Estimates, from a fitted model

Each compound, then its ML-estimated fundamental gap [eV]
Nb2Ni3.87Mg0.13O9, 2.9
PbAu2I8, 1.2
SrMn4Cu3O12, 0.77
H18Rh2BBr6N7, 2.3
BaZr4V6O24, 2.8
Fe5W10.8Mo7.2O28 [P21/c], 0.65
In0.9Ga0.1As, 0.48
RbKMoO4, 4.7
GdAg2NO5, 2.9
Ca2CdS6Te, 2.2
Ga0.27In0.73P, 1.7
Ru0.98Fe0.02As2, 0.76
Cd0.14Hg0.86Te, 0.14
CrO2(SN)2, 1.8
RbVAs2O8, 2.5
K2HfTeO6, 3.7
HoAs3O, 0.73
NaGeH4N3, 4.0
YbV2BiS8 [I41/amd], 0.80
LiGa3Te3Se2, 2.0
TlGaAs2O8, 3.1
BaMnF9, 2.7
Mg2SiSe4 [Pnma], 3.0
Na2Cd3Te4, 2.0